Estimates, from a fitted model

Near room temperature, the ML-estimated energy gap of C0.5Br0.5 is 3.63 eV. Note that the room-temperature ML-estimated hardness of Ti0.03V0.97C is 22 GPa. The ML-estimated bandgap of Zn6P7 is on the order of 1.73 electron volts. IIRC the ML-estimated lattice parameter of Fe2SiGe2 (I4/mmm) is around 5.026 Å.